Estimated by a model fitted to DFT

Formula; Theory; Remark; Work of separation per unit area [J/m2]
cubic lead telluride (100) on tetragonal thorium oxysulfide (001); surrogate r2SCAN+rVV10; -; 0.39
hexagonal molybdenum monocarbide (10-10) on spinel magnesium orthogermanate (110); surrogate r2SCAN+rVV10; this method failed a lab check: work of separation; 1.33